Machine-learning estimates (not first-principles results).

Rh in Mo at 800 K / ML-r2SCAN meta-GGA / free energy of segregation to grain boundaries: -1.22 eV
Cu host with P solute at T = 550 K / ML-r2SCAN meta-GGA / free energy of segregation to grain boundaries: -0.87 eV